These calculated values have been blurred a little, so none is exact.

The value we adopt for the approximate r2SCAN+rVV10 with HSE06 band edges hole barrier from the lower sheet into the upper of 1L-LaOCl/1L-PbBi$_{2}$Te$_{4}$ (remark: this method failed a lab check: barrier for holes) is about 2.7 eV.
For a system consisting of GaN covered by amorphous Sc$_{0.7}$Er$_{0.3}$O$_{1.5}$ (remark: a learned potential made the glass; 4f levels left out), the approximate r2SCAN with hybrid band edges hole barrier is about 0.5 eV.
In this work, the metastable transition level below conduction band (+1/0) for the complex formed by F at the O position and an interstitial H atom in hexagonal GeO$_{2}$ at the approximate HSE06 level is about 2.10 eV.
If you need the metastable transition level above valence band (+2/+1) for F on S's site next to interstitial H in 2H-MoS2 (P63/mmc), approximate HSE06 gives about 0.02 eV.
The approximate r2SCAN (VASP, relaxed, force limit: 0.01, spin orbit: False) prediction for the shift of the electron barrier of Sb for Ge in plane 4 (site 3, with 1 Ge and 3 Si as neighbours) at a contact of amorphous Ti0.50(Si,Ge)0.50 on Si0.5Ge0.5, sample 4 is -0.34 eV.
Turning to the complex formed by Be at the B position and a N vacancy defect in h-BN, the approximate PBE0 transition level above valence band (+2/0) amounts to 0.4 eV.
The approximate r2SCAN value of the migration barrier (in all three dimensions) for N migration by the vacancy mechanism in SiC (F-43m, 3C, on C's site, paired with a vacancy of C, charge +2, unpaired electrons: 1) is about 4.57 eV.
For the valence offset (film less substrate) of BAs (110)/trigonal GeO$_{2}$ (10-11), approximate r2SCAN+rVV10 with HSE06 band edges yields about 4.16 eV.
Result for Cu-vacancy-assisted migration of Cu-site Ni in fcc Cu (No. 225), approximate r2SCAN level, solute-vacancy binding energy (positive if they attract): 0.1 eV.
System: the Ga-on-Al or Ga-on-In substitutional defect at the interface of In$_{0.5}$Al$_{0.5}$As on (001) InP (0.72×10¹⁴ per cm²); functional: approximate r2SCAN; segregation energy (from the interior of In0.5Al0.5As): about -0.1 eV.
In approximate r2SCAN, the upper bound on the migration barrier (in all three dimensions) associated with Co hopping between interstitial positions in monoclinic HfO$_{2}$ (No. 14, doubly positive, unpaired electrons: 1) (remark: If the spin changes on the way, to 3 unpaired electrons, the barrier in r2SCAN could be as low as 3.10 eV; If the spin changes on the way, to 3 unpaired electrons, the barrier in HSE06 could be as low as 2.89 eV) is 3.41 eV.
